| Compound | Space group | Theory | Shear modulus [GPa] |
|---|---|---|---|
| CrCdO4 | #152 | ML-r2SCAN | 9.4 |